Surrogate-model predictions

We ran surrogate r2SCAN+rVV10 on hexagonal TaSi2 (0001)/hexagonal VB2 (10-11) and found that its work per unit area to separate the interface into two free surfaces is 3.7 J m-2.

We ran surrogate r2SCAN+rVV10 on orthorhombic NiSi (001)/rhombohedral CdCl2 (0001) (remark: this method failed a lab check: work of separation) and found that its work per unit area to separate the interface into two free surfaces is 0.2 J m-2.

We ran surrogate r2SCAN+rVV10 on P-6m2 WC(10-11) on Cmcm HfTe5(010) and found that its work per unit area to separate the interface into two free surfaces is 1.5 J m-2.

When cubic TiRu (110)/orthorhombic SrCaGe (100) is calculated with surrogate r2SCAN+rVV10 (remark: this method failed a lab check: work of separation), the work per unit area to separate the interface into two free surfaces is 1.5 J m-2.

When TaN (11-20) (P-62m)/tetragonal Sr3Ti2O7 (001) is calculated with surrogate r2SCAN+rVV10 (remark: this method failed a lab check: work of separation), the work per unit area to separate the interface into two free surfaces is 0.8 J m-2.

When rhombohedral BiAlO3 (11-20)/cubic RbI (110) is calculated with surrogate r2SCAN+rVV10, the work per unit area to separate the interface into two free surfaces is 0.6 J m-2.

When trigonal CaZn2As2 (10-11)/hexagonal AlN (10-10) is calculated with surrogate r2SCAN+rVV10, the work per unit area to separate the interface into two free surfaces is 1.2 J m-2.

When bcc V (100)/pyrite-type PdAs2 (111) is calculated with surrogate r2SCAN+rVV10, the work per unit area to separate the interface into two free surfaces is 3.8 J m-2.